# A fitted model's guesses for real and hypothetical materials

compound	space group	case	theory	remark	result
NiSi2(111)/GaSe monolayer contact	-	-	ML-r2SCAN+rVV10 with HSE06 band edges	this method failed a lab check	n-SBH 1.2 eV
amorphous SiO2/HfO2 with an oxide layer of 75% Sc and 25% Y	-	-	ML-r2SCAN	a learned potential made the glass; this method failed a lab check; the HfO2 is largely crystalline	threshold-voltage change (ΔV_TH) -0.19 V
Fd-3m C(100) on I-4 Cu2ZnGeTe4(100)	-	-	ML-r2SCAN+rVV10 with HSE06 band edges	-	VBO (film relative to the substrate) -1.3 eV
La4Co3Ni	Pmm2	-	ML-r2SCAN	-	estimated band gap 0.0 eV
AgCu2NbSe4	P-42m	-	ML-r2SCANh	-	low-frequency dielectric constant 6.3
Ce3V5Pb2SO17	P1	-	ML-r2SCAN	without LO-TO splitting	highest phonon wavenumber at q = 0 (without LO–TO splitting) 830 cm-1
Rb4NaCuAl2P4	Pmm2	-	ML-r2SCAN+rVV10	-	E_form -0.6 eV per atom
Na2ZrSi4O11	Cm	-	ML-r2SCAN	without LO-TO splitting	highest phonon wavenumber at q = 0 (without LO–TO splitting) 1155 cm-1
AlInP2(112) [zincblende (110)] with a BaSi2O5(100) overlayer, coincidence cell 2	-	-	ML-r2SCAN+rVV10 with HSE06 band edges	-	VBO (film relative to the substrate) -1.1 eV
Pd4CuAu3	I4/mmm	neutral Cu vacancy, Cu-rich	ML-r2SCAN	-	defect formation enthalpy ΔH_f 1.1 eV
In(101)/BaF2(110) (fluorite type) interface	-	-	ML-r2SCAN+rVV10 with HSE06 band edges	-	n-SBH 3.1 eV
CaAs4	P4/mbm	-	ML-r2SCAN	-	room-temperature resistivity 70 micro-ohm cm
Au	P6/mmm	dilute Ni solute	ML-r2SCAN	-	solution enthalpy referenced to the pure solute element 0.5 eV
CuHgBi2SbSeO5	Cmc2_1	-	ML-r2SCAN	-	effective mass of a hole (m*_h) 2.3 m0
Si1−xGex (x = 0.78125)/Si1−xGex (x = 0.46875) heterostructure on Si0.25Ge0.75(110)	-	-	ML-HSE06+SOC	this method failed a lab check	VBO (first layer relative to the second layer) 0.2 eV
CoAl(110)/LaScO3(010) (orthorhombic perovskite type) interface	-	-	ML-r2SCAN+rVV10	this method failed a lab check	interface separation energy 1.4 J/m²
BBi(3 1 0)	C2/m	-	ML-r2SCAN	-	specific surface energy 0.2 J/m²
Ca6Br2N3Cl	P21/c	-	ML-r2SCAN+U+rVV10	-	E_form -1.7 eV per atom
Ti2WMoC3	Cm	-	ML-r2SCAN	-	bulk modulus 254 GPa
Ga4TaCu(3 1 0)	C2/m	-	ML-r2SCAN	-	E_vac − E_F 4.4 eV
lanthanum germanium tungsten oxide glass (Ge/(La+Ge+W) = 0.18, W/(La+Ge+W) = 0.15)	-	-	ML-r2SCAN+rVV10	a learned potential made the glass	density 6.1 g/cm³
Sb-In-S glass (23 at.% In and 8 at.% S, balance Sb)	-	-	ML-r2SCAN+rVV10	a learned potential made the glass	density 6.1 g/cm³
RbMnTc2O8	P-3	-	ML-r2SCAN	-	shear modulus 16 GPa
In0.625Ga0.375As/Zn0.375Cd0.1875Mg0.4375S0.6875Se0.3125 on InAs(001)	-	-	ML-HSE06+SOC	this method failed a lab check	VBO (first layer relative to the second layer) 1.3 eV